Estimated by a model fitted to DFT

Compound & Symmetry & System & Method & Remark & -2/-3 charge-state transition energy above the VBM [eV] \\
\hline
HfZrO4 & Pc & Be_Zr-V_Hf pair, an ordered alloy & estimated HSE06 & shallow levels aren't counted & 2.03 \\